ML estimates for possibly hypothetical materials (not calculations)

Rb₄Si₃B₆O₁₇ (space group Cc, #9); ML-r²SCAN; splitting between the lowest and second-lowest conduction bands: 1.0 eV
GaRu₂Ge (space group P4/mmm, #123); ML-r²SCAN; spectral reflectance R(λ) at 650 nm: 33 %
La₃Cd₄Te₂Rh₃Se₁₁ (space group P2₁/m, #11); ML-r²SCAN; B/G ratio: 2.3
Cu₂PtY₆ (space group I422, #97); ML-r²SCAN; average interband contribution to Im(ε) in the 800–2500 nm range: 42